According to ML-r²SCAN+rVV10 with HSE06 band edges, the interface between Ir(001) and scheelite-structured LiYF4(101) has an electron barrier of 4.91 eV. At the ML-r²SCAN+rVV10 with HSE06 band edges level, the interface between Mo(110) and spinel-structured MgGa2O4(001) shows an electron barrier of 1.12 eV. According to ML-r²SCAN+rVV10 with HSE06 band edges, the interface between Ca(111) and scheelite-structured PbWO4(101) has an electron barrier of 0.82 eV. According to ML-r²SCAN+rVV10 with HSE06 band edges, Ta(110) on Si2N2O(010) (sinoite structure) has an electron barrier of 3.69 eV. According to ML-r²SCAN+rVV10 with HSE06 band edges, the interface between AgMg(110) and rock salt-structured LiF(001) has an electron barrier of 5.03 eV. According to ML-r²SCAN+rVV10 with HSE06 band edges, the interface between Ga(010) and HfO2(111) (baddeleyite type) has an electron barrier of 1.72 eV. At the ML-r²SCAN+rVV10 with HSE06 band edges level, Cr(110) on LiCl(110) (rock salt structure) shows an electron barrier of 2.83 eV. According to ML-r²SCAN+rVV10 with HSE06 band edges, the interface between Tl(0001) and rock salt-structured CaO(001) has an electron barrier of 2.72 eV. According to ML-r²SCAN+rVV10 with HSE06 band edges, the interface between Cr(110) and spinel-structured MgGa2O4(001) has an electron barrier of 1.02 eV. According to ML-r²SCAN+rVV10 with HSE06 band edges, the interface between Ru(0001) and rock salt-structured BaO(001) has an electron barrier of 1.53 eV. At the ML-r²SCAN+rVV10 with HSE06 band edges level, the interface between Fe(110) and zircon-structured YPO4(100) shows an electron barrier of 3.46 eV. At the ML-r²SCAN+rVV10 with HSE06 band edges level, CuPd(110) on MgGa2O4(001) (spinel structure) shows an electron barrier of 1.87 eV. At the ML-r²SCAN+rVV10 with HSE06 band edges level, the interface between Ta(110) and bixbyite-structured Sc2O3(110) shows an electron barrier of 1.51 eV. According to ML-r²SCAN+rVV10 with HSE06 band edges, K(110) on ZrO2(−111) (baddeleyite structure) has an electron barrier of 0.38 eV. At the ML-r²SCAN+rVV10 with HSE06 band edges level, the interface between Ni(111) and β-NaFeO2-structured MgSiN2(010) shows an electron barrier of 3.03 eV. At the ML-r²SCAN+rVV10 with HSE06 band edges level, TiAl(101) on Si3N4(10−10) (β-silicon nitride structure) shows an electron barrier of 3.07 eV.